Machine-learning estimates, not calculations

A C-on-O substitution neighboring interstitial Cu in alpha-alumina was studied in ML-estimated HSE06, where its binding energy (positive if they attract) (C_O(-1) + Cu_i(+1) → C_O–Cu_i(0)) equals 1.69 eV. Within ML-predicted HSE06, Re on La's site next to interstitial O in hexagonal La2O3 [P-3m1] is found to have a binding energy (positive if they attract) (Re_La(-1) + O_i(-2) → Re_La–O_i(-3)) of 0.36 eV. An Ag-on-Sn substitution neighboring a S-on-O substitution in α-tin monoxide [P4/nmm] was studied in estimated HSE06, where its binding energy (positive if they attract) (Fermi level at the valence band's top) equals 0.55 eV. Interstitial Cu next to interstitial Cu in monoclinic HfO2 [P21/c] was studied in estimated HSE06, where its binding energy (positive if they attract) (between neutral defects) equals 1.31 eV. A Li-on-Zr substitution neighboring a Sc-on-Zr substitution in ordered Hf0.5Zr0.5O2 [Pc] (ordered arrangement of the alloy atoms) was studied in ML-HSE06, where its binding energy (positive if they attract) (Li_Zr(0) + Sc_Zr(-1) → Li_Zr–Sc_Zr(-1)) equals 0.6 eV. A C-on-Si substitution neighboring a La-on-Zr substitution in zircon-type ZrSiO4 was studied in ML-predicted HSE06, where its binding energy (positive if they attract) (C_Si(+1) + La_Zr(0) → C_Si–La_Zr(+1)) equals 0.83 eV. A Be-on-In substitution neighboring a Se-on-O substitution in bixbyite indium oxide was studied in ML-estimated HSE06, where its binding energy (positive if they attract) (Be_In(+1) + Se_O(+4) → Be_In–Se_O(+5)) equals 3.88 eV. Interstitial Fe neighboring interstitial Mn in silicon-I was studied in ML-predicted HSE06, where its binding energy (positive if they attract) (Fe_i(+1) + Mn_i(+1) → Fe_i–Mn_i(+2)) equals 0.24 eV. Within ML-estimated HSE06, Ba on Zn's site next to Si on Se's site in zinc-blende ZnSe [F-43m] is found to have a binding energy (positive if they attract) (Ba_Zn(0) + Si_Se(-1) → Ba_Zn–Si_Se(-1)) of 0.32 eV. Within estimated HSE06, P on N's site next to Sn on Ga's site in wurtzite GaN [P63mc] is found to have a binding energy (positive if they attract) (P_N(0) + Sn_Ga(+1) → P_N–Sn_Ga(+1)) of -0.06 eV. Within ML-estimated HSE06, an In-on-Si substitution neighboring a Sc-on-Si substitution in 4H-silicon carbide is found to have a binding energy (positive if they attract) (between neutral defects) of 0.17 eV. A Cu-on-La substitution neighboring an Al vacancy in rhombohedral lanthanum aluminate was studied in ML-predicted HSE06, where its binding energy (positive if they attract) (Cu_La(-2) + v_Al(-3) → Cu_La–v_Al(-5)) equals -0.54 eV. A C-on-Al substitution neighboring a N vacancy in wurtzite aluminum nitride was studied in estimated HSE06, where its binding energy (positive if they attract) (C_Al(+1) + v_N(+3) → C_Al–v_N(+4)) equals 0.91 eV. Within surrogate HSE06, a C-on-O substitution neighboring an O vacancy in anatase titanium dioxide [I41/amd] is found to have a binding energy (positive if they attract) (C_O(+6) + v_O(+2) → C_O–v_O(+8)) of -0.73 eV. Within ML-predicted HSE06, In on Sr's site next to interstitial Ni in tetragonal SrTiO3 [I4/mcm] is found to have a binding energy (positive if they attract) (In_Sr(0) + Ni_i(0) → In_Sr–Ni_i(0)) of 0.36 eV. A B-on-Ge substitution neighboring interstitial Ni in zincblende Si0.5Ge0.5 [F-43m] (ordered arrangement of the alloy atoms) was studied in surrogate HSE06, where its binding energy (positive if they attract) (B_Ge(-1) + Ni_i(+1) + h⁺ → B_Ge–Ni_i(+1)) equals 0.51 eV. Within ML-predicted HSE06, a B-on-Mg substitution neighboring interstitial Ni in magnesium oxide [Fm-3m] is found to have a binding energy (positive if they attract) (B_Mg(-1) + Ni_i(0) → B_Mg–Ni_i(-1)) of 2.2 eV. Within ML-estimated HSE06, a N-on-O substitution neighboring interstitial vanadium in ceria (CeO2) [Fm-3m] is found to have a binding energy (positive if they attract) (N_O(-1) + vanadium_i(+3) → N_O–vanadium_i(+2)) of 1.38 eV. Within ML-predicted HSE06, a N-on-O substitution neighboring an O interstitial in alpha-quartz silica [P3221] is found to have a binding energy (positive if they attract) (N_O(+1) + O_i(0) → N_O–O_i(+1)) of 2.53 eV. Be on Ge's site next to interstitial F in diamond-cubic Ge [Fd-3m] was studied in estimated HSE06, where its binding energy (positive if they attract) (between neutral defects) equals 1.49 eV. Within ML-estimated HSE06, a Mo-on-In substitution neighboring a P-on-In antisite defect in zincblende indium phosphide [F-43m] is found to have a binding energy (positive if they attract) (between neutral defects) of 0.59 eV. Within ML-HSE06, a Sc-on-Zr substitution neighboring a Zr vacancy in monoclinic zirconia [P21/c] is found to have a binding energy (positive if they attract) (Sc_Zr(-1) + v_Zr(0) → Sc_Zr–v_Zr(-1)) of 0.22 eV. A Mg-on-W substitution neighboring a Zn-on-W substitution in 2H-tungsten diselenide was studied in surrogate HSE06, where its binding energy (positive if they attract) (Mg_W(0) + Zn_W(0) → Mg_W–Zn_W(0)) equals 1.2 eV. Within estimated HSE06, Si on Ga's site next to Sn on Zn's site in InGaZnO4 [P2/m] (an ordered alloy) is found to have a binding energy (positive if they attract) (Fermi level at mid-gap) of -0.57 eV. O on a lattice site neighboring interstitial Co in diamond (carbon) was studied in ML-HSE06, where its binding energy (positive if they attract) (Fermi level at the valence band's top) equals -0.48 eV. A Ga-on-B substitution neighboring a Sc-on-B substitution in cubic boron arsenide was studied in ML-predicted HSE06, where its binding energy (positive if they attract) (Ga_B(0) + Sc_B(0) → Ga_B–Sc_B(0)) equals -0.04 eV. Within ML-predicted HSE06, a C-on-O substitution neighboring a Te-on-O substitution in rutile germanium dioxide [P42/mnm] is found to have a binding energy (positive if they attract) (C_O(-1) + Te_O(0) → C_O–Te_O(-1)) of 0.68 eV. Within estimated HSE06, Be on Ga's site next to interstitial Ni in β-Ga2O3 [C2/m] is found to have a binding energy (positive if they attract) (Be_Ga(-1) + Ni_i(+2) → Be_Ga–Ni_i(+1)) of 1.75 eV. A Se-on-Te substitution neighboring interstitial Li in zincblende cadmium telluride was studied in ML-HSE06, where its binding energy (positive if they attract) (between neutral defects) equals 0.04 eV. Within estimated HSE06, a La-on-Sc substitution neighboring interstitial H in cubic scandium oxide [Ia-3] is found to have a binding energy (positive if they attract) (La_Sc(0) + H_i(-1) → La_Sc–H_i(-1)) of 0.27 eV. Within ML-HSE06, a Ba-on-Ga substitution neighboring interstitial H in zincblende gallium phosphide is found to have a binding energy (positive if they attract) (Ba_Ga(-1) + H_i(+1) → Ba_Ga–H_i(0)) of 1.18 eV. Within estimated HSE06, a Li-on-Zn substitution neighboring a Zr-on-Zn substitution in wurtzite zinc oxide [P63mc] is found to have a binding energy (positive if they attract) (Li_Zn(-1) + Zr_Zn(+2) → Li_Zn–Zr_Zn(+1)) of 1.11 eV.